Estimates from a network trained on simulations (not first-principles results).

Mg3Pt7Ga2 (I4/mmm); ML-r²SCAN; interband ε2 (5 eV): 5.9